Estimated by a model fitted to DFT

- fcc Au(111)/cubic Co2MnSi(111) junction: surrogate r2SCAN+rVV10 work of interfacial separation 3.17 J/m2
- P63/mmc MnAs(10-11) on P42/mnm IrO2(100): surrogate r2SCAN+rVV10 work of interfacial separation 2.72 J/m2
- hexagonal Ru2B3(10-12)/orthorhombic GaO2H(100) junction: surrogate r2SCAN+rVV10 (remark: this method failed a lab check: work of separation) work of interfacial separation 1.13 J/m2
- cubic MgPd(100)/TaN(10-10) (P-6m2) junction: surrogate r2SCAN+rVV10 work of interfacial separation 2.21 J/m2
- stannite Cu2CdGeTe4(110)/rhombohedral CsGeI3(11-20) junction: surrogate r2SCAN+rVV10 work of interfacial separation 0.3 J/m2
- cubic SrHg(111)/perovskite LaRhO3(110) junction: surrogate r2SCAN+rVV10 (remark: this method failed a lab check: work of separation) work of interfacial separation 2.66 J/m2
- C2/m CuAl(001) on Fm-3m Ir2P(100): surrogate r2SCAN+rVV10 work of interfacial separation 5.85 J/m2
- cubic Ba3SnO(111)/trigonal SrMg2N2(0001) junction: surrogate r2SCAN+rVV10 (remark: this method failed a lab check: work of separation) work of interfacial separation 0.91 J/m2
- hexagonal MoC(10-10)/λ-LaBO3(011) junction: surrogate r2SCAN+rVV10 (remark: this method failed a lab check: work of separation) work of interfacial separation 0.62 J/m2
- rhombohedral InSe(0001)/orthorhombic BaZnOS(110) junction: surrogate r2SCAN+rVV10 work of interfacial separation 0.43 J/m2
- tetragonal SnO2(100)/cubic RbBr(100) junction: surrogate r2SCAN+rVV10 work of interfacial separation 0.37 J/m2
- A15 Nb3Au(100)/tetragonal SrMoO4(112) junction: surrogate r2SCAN+rVV10 (remark: this method failed a lab check: work of separation) work of interfacial separation 1.83 J/m2
- cubic HoTl(110)/tetragonal Ti3Ge(101) junction: surrogate r2SCAN+rVV10 work of interfacial separation 2.6 J/m2
- FeB-type ZrGe(001)/AlB2-type ThNi2(0001) junction: surrogate r2SCAN+rVV10 work of interfacial separation 3.6 J/m2
- P42/mnm ZnF2(101) on Fm-3m Rb2Se(111): surrogate r2SCAN+rVV10 work of interfacial separation 0.37 J/m2
- Pnma Fe3C(010) on C2/c ZnSiO3(100): surrogate r2SCAN+rVV10 (remark: this method failed a lab check: work of separation) work of interfacial separation 2.09 J/m2
- hexagonal InGaO3(0001)/orthorhombic Ca3SiO(110) junction: surrogate r2SCAN+rVV10 work of interfacial separation 2 J/m2
- α-Ti3SiC2(0001)/hexagonal NiAs(10-11) junction: surrogate r2SCAN+rVV10 work of interfacial separation 4.48 J/m2
- tetragonal InGaP2(100) [zincblende (110)]/orthorhombic Sb2Se3(100) junction: surrogate r2SCAN+rVV10 work of interfacial separation 0.38 J/m2
- tetragonal TaP(001)/bcc Mo(100) junction: surrogate r2SCAN+rVV10 work of interfacial separation 4.83 J/m2
- Fm-3m LuS(100) on Fm-3m NaCl(100): surrogate r2SCAN+rVV10 (remark: this method failed a lab check: work of separation) work of interfacial separation 0.93 J/m2
- trigonal Sc2C(10-10)/cementite-type Cr3C(010) junction: surrogate r2SCAN+rVV10 work of interfacial separation 3.66 J/m2
- fcc Au(110)/half-Heusler NdPdBi(110) junction: surrogate r2SCAN+rVV10 (remark: this method failed a lab check: work of separation) work of interfacial separation 2.13 J/m2
- monoclinic In2Ge2O7(010)/trigonal SnS2(0001) junction: surrogate r2SCAN+rVV10 work of interfacial separation 0.34 J/m2